Surrogate-model predictions

Q: What does ML-HSE06 give for C substituting for Ga next to a Cr interstitial in alpha-GaN (remark: shallow levels aren't counted)?
A: The thermodynamic +2/+1 level above the valence band is 1.81 eV.